Learned estimates of DFT results for real and hypothetical materials (not first-principles results).

At the ML-HSE06 level, MgBe₆Co₂P₆ (P2/c, monoclinic) shows a predicted electronic band gap of 0.3 eV.
According to ML-r²SCAN+rVV10 with HSE06 band edges, Fm-3m LiBr(100) on P3221 SiO2(01-11) has a band offset VBM(LiBr) − VBM(SiO₂) of 2.3 eV.
According to ML-HSE06 + SOC, the Zn₀.₉₃₇₅Mg₀.₀₆₂₅S₀.₁₂₅Se₀.₈₇₅/GaAs₀.₅₆₂₅Sb₀.₄₃₇₅ interface grown on GaAs(001) (remark: this method failed a lab check) has a band offset VBM(Zn₀.₉₃₇₅Mg₀.₀₆₂₅S₀.₁₂₅Se₀.₈₇₅) − VBM(GaAs₀.₅₆₂₅Sb₀.₄₃₇₅) of -1.6 eV.
At the ML-r2SCAN level, W₂O₃S (100) (Pcca, orthorhombic) shows an ionization potential (IP) of 5.5 eV.
At the ML-r2SCAN level, CoAgAu (I4mm, tetragonal) shows a plasma energy ħω_p of 6.1 eV.
According to ML-HSE06, W₀.₅₇Al₀.₄₃OxNy glass (N/(N+O) = 0.38) (remark: a learned potential made the glass) has a predicted E_gap (incl. tail states) of 3.0 eV.
According to ML-r²SCAN+rVV10, Hf₀.₇Nb₀.₂₈Zr₀.₀₂O₂.₁₄ glass (remark: a learned potential made the glass) has a density of 7.9 g/cm³.
At the ML-r2SCAN level, CaSnF₆ (-112) (P-1, triclinic) (from the bulk band edges) shows an ionization potential (IP) of 10.4 eV.
At the ML-r2SCAN level, Rb₂ZnSnO₄ (Pca2₁, orthorhombic) shows a static k value of 9.
According to ML-HSE06, Sn₂OS (P2₁/c, monoclinic) has a predicted electronic band gap of 1.5 eV.
According to ML-r²SCAN with hybrid band edges, amorphous Sc0.6Ta0.4O1.9 on Ge (remark: a learned potential made the glass; this method failed a lab check) has a band offset CBM(Sc₀.₆Ta₀.₄O₁.₉) − CBM(Ge) of 2.3 eV.
According to ML-r²SCAN+rVV10, V₃Sn(100) (Pm-3n) with a Ni(110) (Fm-3m) overlayer (remark: this method failed a lab check) has a work of separation W_sep of 4.7 J/m².
According to ML-r2SCAN, KAg₂VS₄ (120) (Ama2, orthorhombic) has an ionization potential (IP) of 5.0 eV.
According to ML-r²SCAN+rVV10, In₂₄Sb₄Se₅₅Sn₁₇ glass (remark: a learned potential made the glass) has an E of 30 GPa.
According to ML-r2SCAN, Li2SrTe2 (I4/mmm) has a heat of formation of -1.5 eV per atom.
At the ML-r²SCAN+rVV10 level, CdPdO₃ (001) (Cmcm, orthorhombic) shows a surface energy per unit area of 1.8 J/m².